## Cs3RbPu2I4Cl8 (P-1, #2)
ML-r2SCAN+rVV10 results
predicted bandgap energy: 0.71 eV

## Li4Tl2Cu4P2S11 (Imm2, #44)
ML-rev-vdW-DF2 results
predicted bandgap energy: 1.26 eV

## KOTe (P63/mmc, #194)
ML-optB86b-vdW results
predicted bandgap energy: 0.05 eV

## TiVCr (Amm2, #38)
ML-r2SCAN results
predicted bandgap energy: 0.00 eV

## CaEu(SH)2Br2 (P3m1, #156)
ML-r2SCAN results
predicted bandgap energy: 0.73 eV

## Sc3Sb2AuCl2O10 (P-1, #2)
ML-r2SCAN+rVV10 results
predicted bandgap energy: 1.75 eV

## SSnO4 (Cmmm, #65)
ML-r2SCAN results
predicted bandgap energy: 0.88 eV

## RbHgCdCl5 (C2/c, #15)
ML-r2SCAN+rVV10 results
predicted bandgap energy: 2.84 eV

## ScV4Te4Se4 (F-43m, #216)
ML-r2SCAN+rVV10 results
predicted bandgap energy: 0.03 eV

## Ta5Ge (Cm, #8)
ML-r2SCAN results
predicted bandgap energy: 0.00 eV

## Y3Bi(PO4)4 (Pna21)
ML-r2SCAN results
predicted bandgap energy: 4.83 eV

## Pa2Mn2Cu7PO16 (P1, #1)
ML-r2SCAN+U+rVV10 results
predicted bandgap energy: 0.50 eV

## Sc2MgIn3 (P-3m1, #164)
ML-r2SCAN results
predicted bandgap energy: 0.00 eV

## Ta2RhAl3 (P63/mmc, #194)
ML-PBEsol results
predicted bandgap energy: 0.00 eV

## SrInAlO4 (Pnma, #62)
ML-r2SCAN+rVV10 results
predicted bandgap energy: 3.33 eV

## Ba2PbOsO6 (C2/m)
ML-r2SCAN results
predicted bandgap energy: 0.23 eV

## NiMnO3Br (C2/m, #12)
ML-r2SCAN+U results
predicted bandgap energy: 0.48 eV

## ZnCu2SiS2O2 (C2/m, #12)
ML-r2SCAN+rVV10 results
predicted bandgap energy: 1.19 eV

## Al6Zn2Pd22RuPt4Au5 (P4mm, #99)
ML-r2SCAN results
predicted bandgap energy: 0.00 eV

## Fe2Te7P4Se7 (P21, #4)
ML-r2SCAN+U results
predicted bandgap energy: 0.75 eV

## NaLiC12 (Pmma, #51)
ML-r2SCAN results
predicted bandgap energy: 0.00 eV

## Ta4C3S2 (R3m, #160)
ML-vdW-DF3-opt2 results
predicted bandgap energy: 0.00 eV

## BaSc2Sb2 (C2/m)
ML-r2SCAN results
predicted bandgap energy: 0.00 eV

## Hf2Co3Ni (R-3m, #166)
ML-r2SCAN results
predicted bandgap energy: 0.00 eV